Rough figures, taken from calculations and perturbed at random.

This section concerns a nearest-neighbor V<sub>N</sub>–B<sub>Al</sub> pair in wurtzite AlN (remark: B_Al–v_N can rearrange into a lower defect), whose transition level above valence band (+3/+2) in approximate HSE06 is about 1.4 eV.
Note on P for Si in plane 2 (site 1, with 1 Ti and 4 Si as neighbours) at a contact of amorphous Ti0.50Si0.50 on Si, sample 7: shift of the electron barrier with approximate r2SCAN (VASP, relaxed, k points: 4) is about -0.05 eV.
For the metastable transition level above valence band (0/-1) of a nearest-neighbor Ga<sub>Sn</sub>–Al<sub>Sn</sub> pair in rutile SnO<sub>2</sub> (remark: the host may rearrange around Al_Sn–Ga_Sn(0)), approximate r2SCAN yields about 0.54 eV.
For a system consisting of a HfS<sub>3</sub>/MoSi<sub>2</sub>N<sub>4</sub> van der Waals heterostructure (remark: this method failed a lab check: barrier for holes), the approximate r2SCAN+rVV10 with HSE06 band edges hole barrier from the lower sheet into the upper is about 0.6 eV.
The short answer is that the approximate r2SCAN segregation energy (from the interior of In0.5Ga0.5P) for As- or P-site Se at the In<sub>0.5</sub>Ga<sub>0.5</sub>P-on-GaAs(001) interface (at a coverage of 0.78 × 10¹⁴ atoms cm⁻²) is about -0.03 eV.
Approximate r2SCAN with HSE06 band edges predicts the hole barrier for W on CdTe(110) (remark: this method failed a lab check: a barrier's change between two contacts on one III–V crystal; this method failed a lab check: a barrier's change between two nitrides or other such compounds on Si or Ge) to be 1.46 eV.
The table lists the approximate HSE06 binding energy (positive if they attract) (Be_Ga(-1) + Be_Ga(-1) → Be_Ga–Be_Ga(-2)) for a nearest-neighbor Be<sub>Ga</sub>–Be<sub>Ga</sub> pair in β-Ga<sub>2</sub>O<sub>3</sub> (C2/m) as about 0.1 eV.
For the Pt impurity in HCP Co at T = 800 K, we find the approximate r2SCAN segregation energy at the deepest site to be -0.15 eV.
For Re migration by the vacancy mechanism in Al (Fm-3m, fcc, on Al's site, paired with a vacancy of Al) (remark: The lowest form has the vacancy as far from the guest as the definition allows, so they may repel, and be kept together only by the definition), the vacancy formation energy at the approximate r2SCAN level of theory is 0.65 eV.
According to approximate HSE06, the binding energy (positive if they attract) (Fermi level at the conduction band's bottom) for a nearest-neighbor Ga<sub>Al</sub>–C<sub>N</sub> pair in wurtzite AlN equals -0.01 eV.
This section concerns tugarinovite-type MoO<sub>2</sub>(010) covered by Cd(0001) (remark: this method failed its lab check), whose work of separation in approximate r2SCAN+rVV10 is about 0.71 J/m².
